Machine-learning estimates, not calculations

- Pt(100)/LaP(100) interface: ML-estimated r²SCAN+rVV10 (remark: this method failed a lab check: work of separation) interface separation energy 3.23 J m-2
- Nb(110) on top of HfSi2(101): ML-estimated r²SCAN+rVV10 (remark: this method has passed no lab check, and failed one on pairs that react) work of interfacial separation per unit area 3.86 J m-2
- PtGe(001)/Pa(110) interface: ML-estimated r²SCAN+rVV10 interface separation energy 3.47 J m-2
- Pd7Se4(100)/tetragonal HfO2(001) interface: ML-estimated r²SCAN+rVV10 (remark: this method failed a lab check: work of separation) interface separation energy 0.86 J m-2
- Si2CN4(100)/KAlF4(001) interface: ML-estimated r²SCAN+rVV10 interface separation energy 0.17 J m-2
- Fm-3m Ir(111) on R-3m NaN3(01-12): ML-estimated r²SCAN+rVV10 (remark: this method failed a lab check: work of separation) interface separation energy 0.71 J m-2
- RuAl(100)/Sr2Sn(001) interface: ML-estimated r²SCAN+rVV10 (remark: this method failed a lab check: work of separation) interface separation energy 2.54 J m-2
- MoSi2(001)/TlBr(100) interface: ML-estimated r²SCAN+rVV10 (remark: this method failed a lab check: work of separation) interface separation energy 0.46 J m-2
- Nd(0001)/Cu3Sn(001) interface: ML-estimated r²SCAN+rVV10 interface separation energy 2.34 J m-2
- P63/mmc AuSn(10-10) on P63/mmc Hf(0001): ML-estimated r²SCAN+rVV10 interface separation energy 3.04 J m-2
- I4/mmm WSi2(110) on P42/mnm CoGa3(111): ML-estimated r²SCAN+rVV10 interface separation energy 2.59 J m-2
- CdZnTe2(001) [zincblende (100)]/ZnIn2Te4(100) interface: ML-estimated r²SCAN+rVV10 interface separation energy 0.42 J m-2
- V3Sn(100)/MgS(100) interface: ML-estimated r²SCAN+rVV10 (remark: this method failed a lab check: work of separation) interface separation energy 1.08 J m-2
- Bi2Se3(0001)/ZnGeO3(0001) interface: ML-estimated r²SCAN+rVV10 interface separation energy 0.38 J m-2
- BaZrN2(001)/KErS2(0001) interface: ML-estimated r²SCAN+rVV10 interface separation energy 0.3 J m-2
- AlB2(10-11)/ZnCr2O4(110) interface: ML-estimated r²SCAN+rVV10 (remark: this method failed a lab check: work of separation) interface separation energy 2.27 J m-2